Machine-learning estimates, not calculations

Crystal & Theory & Remark & Result \\
\hline
Pb(100) [Fm$\bar{3}$m] covered by Ni$_{2}$B(101) [I4/mcm] & surrogate r²SCAN+rVV10 & - & interface separation energy 2.3 J/m2 \\
ThIr$_{5}$(11$\bar{2}$1) [P6/mmm] covered by SrTl(111) [Pm$\bar{3}$m] & surrogate r²SCAN+rVV10 & - & interface separation energy 2.6 J/m2 \\
BaTiO$_{3}$(110) [P4mm] covered by SiO$_{2}$(10$\bar{1}$1) [P3$_{2}$21] & surrogate r²SCAN+rVV10 & - & interface separation energy 2.7 J/m2 \\
I41md TaP(001) on Pm-3m LiTl(110) & surrogate r²SCAN+rVV10 & - & interface separation energy 2.6 J/m2 \\
MnAl(001) [P4/mmm] covered by FePt(101) [P4/mmm] & surrogate r²SCAN+rVV10 & - & interface separation energy 4.1 J/m2 \\
Zr(0001)/La$_{2}$SiO$_{5}$(100) interface & surrogate r²SCAN+rVV10 & this method failed a lab check: a work of adhesion's change between two substrates & work of interfacial separation per unit area 1.6 J/m2 \\
ZnTe(100) [F$\bar{4}$3m] covered by ZnFe$_{2}$O$_{4}$(100) [Fd$\bar{3}$m] & surrogate r²SCAN+rVV10 & - & interface separation energy 1.7 J/m2 \\
AgMg(110)/YOF(0001) interface & surrogate r²SCAN+rVV10 & this method failed a lab check: a work of adhesion's change between two substrates & work of interfacial separation per unit area 0.6 J/m2 \\
Bi$_{2}$SiO$_{5}$(110) [Cmc2$_{1}$] covered by GaAs(100) [F$\bar{4}$3m] & surrogate r²SCAN+rVV10 & - & interface separation energy 0.8 J/m2 \\
GaN(100) [F$\bar{4}$3m] covered by TaNi$_{2}$(001) [I4/mmm] & surrogate r²SCAN+rVV10 & this method failed a lab check: work of separation & interface separation energy 5.7 J/m2 \\
Pm-3m ZrRu(100) on P63/mmc Be(10-10) & surrogate r²SCAN+rVV10 & - & interface separation energy 4.8 J/m2 \\
HfMo$_{2}$(100) [Fd$\bar{3}$m] covered by Yb(100) [Fm$\bar{3}$m] & surrogate r²SCAN+rVV10 & - & interface separation energy 2.7 J/m2 \\
P21/m ZrS3(001) on Pnma Sr2Sn(100) & surrogate r²SCAN+rVV10 & - & interface separation energy 1.1 J/m2 \\
FeNi$_{3}$(111) [Pm$\bar{3}$m] covered by AlTi$_{4}$N$_{3}$(0001) [P6$_{3}$/mmc] & surrogate r²SCAN+rVV10 & - & interface separation energy 5.6 J/m2 \\
LiO(0001) [P6$_{3}$/mmc] covered by Mg(0001) [P6$_{3}$/mmc] & surrogate r²SCAN+rVV10 & this method failed a lab check: work of separation & interface separation energy 9.6 J/m2 \\
TiAl(101) [P4/mmm] covered by FePt(100) [P4/mmm] & surrogate r²SCAN+rVV10 & - & interface separation energy 4.5 J/m2 \\